Surrogate-model predictions

estimated HSE06 run on anatase TiO₂, bromine–nitrogen complex (Br(O)–Nᵢ) finished: binding energy (positive if they attract) (Br_O(+1) + N_i(-1) → Br_O–N_i(0)) = 0.11 eV
ML-HSE06 run on molybdenite (MoS₂) (P6₃/mmc), carbon–iodine complex (C(S)–I(S)) finished: binding energy (positive if they attract) (C_S(0) + I_S(+1) → C_S–I_S(+1)) = 0.19 eV
estimated HSE06 run on ZrO2 (P21/c), Zn migration by the vacancy mechanism, monoclinic, on Zr's site, paired with a vacancy of Zr, charge -6 finished: migration barrier = 2.13 eV
ML-HSE06 run on zircon-type HfSiO₄, nitrogen–strontium complex (N(O)–Sr(Hf)) (remark: shallow levels aren't counted) finished: transition level above valence band (0/-1) = 2.02 eV
ML-HSE06 run on β-Si₃N₄, lithium–lithium complex (Liᵢ–Liᵢ) finished: binding energy (positive if they attract) (Li_i(-1) + Li_i(+1) → Li_i–Li_i(0)) = 1.82 eV
surrogate HSE06 run on hexagonal GaN, strontium–lithium complex (Sr(Ga)–Liᵢ) (remark: shallow levels aren't counted) finished: transition level above valence band (+1/0) = 0.33 eV
surrogate HSE06 run on zinc-blende GaAs (F4̄3m), iron–nitrogen complex (Fe(Ga)–Nᵢ) (remark: shallow levels aren't counted) finished: transition level above valence band (-1/-2) = 1.21 eV
ML-estimated HSE06 run on tetragonal SrTiO₃, iron–nickel complex (Fe(Ti)–Ni(Ti)) (remark: shallow levels aren't counted) finished: transition level above valence band (-2/-3) = 1.25 eV
ML-HSE06 run on rhombohedral LaAlO3 (R-3c), W on La's site next to interstitial Co finished: binding energy (positive if they attract) (W_La(+2) + Co_i(+2) → W_La–Co_i(+4)) = 0.3 eV
ML-predicted HSE06 run on romarchite (SnO), zinc–cobalt complex (Zn(Sn)–Coᵢ) (remark: shallow levels aren't counted) finished: transition level below conduction band (+1/0) = 0.56 eV
ML-HSE06 run on wurtzite AlN (P6₃mc), chromium–hydrogen complex (Crᵢ–Hᵢ) finished: binding energy (positive if they attract) (between neutral defects) = 2.87 eV
surrogate HSE06 run on theta-Al2O3 (C2/m), Ca on Al's site next to Ti on Al's site finished: binding energy (positive if they attract) (Ca_Al(-1) + Ti_Al(-1) → Ca_Al–Ti_Al(-2)) = -0.37 eV
ML-HSE06 run on 4H-SiC, nitrogen–phosphorus complex (N(Si)–P(C)) finished: binding energy (positive if they attract) (N_Si(-1) + P_C(+1) → N_Si–P_C(0)) = 2.16 eV
surrogate HSE06 run on α-quartz SiO2 (P3221), Li on Si's site next to interstitial Li (remark: shallow levels aren't counted) finished: transition level above valence band (+2/+1) = 0.35 eV
ML-predicted HSE06 run on cubic C (Fd3̄m), gallium–nitrogen complex (Ga(C)–Nᵢ) finished: binding energy (positive if they attract) (Fermi level at the valence band's top) = 2.02 eV
ML-HSE06 run on ceria (CeO₂) (Fm3̄m), sodium–vacancy complex (Na(Ce)–V(O)) finished: binding energy (positive if they attract) (Na_Ce(-3) + v_O(+1) → Na_Ce–v_O(-2)) = 0.96 eV